These calculated values have been blurred a little, so none is exact

[approximate HSE06] ordered Hf0.5Zr0.5O2 (Pc, monoclinic), N–Y complex (NO–YHf), ordered mixed crystal: (0/−2) transition level below the conduction band = 3.58 eV
[approximate HSE06] α-Al2O3 (R-3c), Y on Al's site next to Zr on Al's site (remark: some electrons of Y_Al–Zr_Al(-2) may be the host's own; some electrons of Y_Al–Zr_Al(-3) may be the host's own): (−2/−3) triple acceptor level below the conduction band = -0.08 eV
[approximate HSE06] Si, B–C complex (B_Si–C_i): (+1/0) donor level below the conduction band = 0.84 eV
[approximate HSE06] beta-Ga2O3 (C2/m, monoclinic), substitutional Mo on the Ga site (MoGa): (+2/+1) double donor level below the conduction band = 2 eV
[approximate HSE06] β-N4Si3 (P63/m, hexagonal), Al–Hf complex (AlSi–HfSi) (remark: some electrons of Al_Si–Hf_Si(-2) may be the host's own; some electrons of Al_Si–Hf_Si(-3) may be the host's own): (−2/−3) triple acceptor level below the conduction band = 0.9 eV
[approximate HSE06] monoclinic O2Zr (P21/c, monoclinic), Cl–N complex (ClO–NO) (remark: at or just beyond a band edge in HSE06): (−1/−2) double acceptor level below the conduction band = 0.23 eV